Compound & Space group & System & Method & Remark & Result \\
\hline
amorphous 52TeO$_2$·34MgO·14GeO$_2$ & - & - & ML-r2SCAN with HSE06's shift & a learned potential made the glass; this method failed a lab check & estimated Tauc gap 3.9 eV \\
V$_2$WTe$_6$ & C2 & $\mathrm{Va_{W}}^{0}$ defect, W-rich & ML-r2SCAN+U & - & formation energy 2.3 eV \\
LiZnHfVN$_4$ & Pc & - & ML-r2SCAN & - & modulus of rigidity 52 GPa \\
amorphous 78.3ZrO$_2$·8.7Ga$_2$O$_3$·13WO$_3$ & - & - & ML-r2SCAN+rVV10 & a learned potential made the glass & density 5.7 g cm⁻³ \\
CaI$_2$·2H$_2$O & C2/m & - & ML-HSE06 & - & optical permittivity ε$_{opt}$ 2.9 \\
Cu2Si3Te3 & R-3 & Al on Te's site, in the growth that favours it most & ML-r2SCAN with HSE06 band edges & further charges may be stable & defect formation energy with E$_F$ halfway between the VBM and CBM 2.2 eV \\
Zr5ZnSb2 & Pnma & - & ML-r2SCAN+rVV10 & - & ω$_p$ 2.2 eV \\
SrLuCu5Mo2S11 & I-42m & at 300 K & ML-r2SCAN & - & κ$_L$ (isotopically pure) 0.7 W m⁻¹ K⁻¹ \\